Values estimated by a neural network for materials that may not exist (not simulated directly)

NaCeAgS3 (P21/m), S on Ag's site, in the growth that favours it most; ML-r2SCAN with HSE06 band edges (remark: further charges may be stable); formation energy with the Fermi level at midgap: 1.27 eV
LiCaSb (F-43m), interstitial Se; an ML model of the study of a defect (r2SCAN+rVV10, against HSE06's band edges) (remark: further charges may be stable); E_form (mid-gap Fermi level, growth conditions favoring the defect): 2.17 eV
SrMg₂As₂ (No. 164), vanadium at the Mg position, growth conditions giving the lowest defect formation energy; ML-r2SCAN+rVV10 with HSE06 band edges (remark: further charges may be stable); formation energy with the Fermi level at midgap: 0.94 eV
Cu₆Fe₃As₄S₁₂ (No. 2), As vacancy defect (VAs), growth conditions giving the lowest defect formation energy; ML-r2SCAN with HSE06 band edges (remark: further charges may be stable); formation energy with the Fermi level at midgap: 1.30 eV
Ba2Cu2NpS5 (C2/m), Cu vacancy, in the growth that favours it most; ML-r2SCAN with HSE06 band edges (remark: further charges may be stable); formation energy with the Fermi level at midgap: 0.23 eV
K₅In₄I₉ (No. 139), interstitial Cu atom (Cuᵢ); an ML model of the study of a defect (r2SCAN+rVV10, against HSE06's band edges, with one trapped carrier's self-interaction removed) (remark: further charges may be stable); E_form (mid-gap Fermi level, growth conditions favoring the defect): 1.36 eV
Rb₂₁AcIn₇As₁₅ (No. 72), In interstitial (Inᵢ), growth conditions giving the lowest defect formation energy; ML-r2SCAN+rVV10 with HSE06 band edges (remark: further charges may be stable); formation energy with the Fermi level at midgap: 1.27 eV
CsLi₂Bi (No. 164), Bi vacancy defect (VBi), growth conditions giving the lowest defect formation energy; ML-r2SCAN+rVV10 with HSE06 band edges (remark: further charges may be stable); formation energy with the Fermi level at midgap: 0.93 eV